Estimated by a model fitted to DFT

ML-r²SCAN+rVV10 predicts that Hf2N2S(0001) on MgB9N(0001) has a separation work of 1.7 J/m2. ML-r²SCAN+rVV10 gives Ti3InN(110) on Nb3Si2(110) a separation work of 4.3 J/m2.